Machine-learning estimates, not calculations

HfO2 [Pca21], S at a site normally held by O adjacent to La substituting for Hf / surrogate HSE06 / binding energy for La_Hf(-1) + S_O(+2) → La_Hf–S_O(+1): 0.81 eV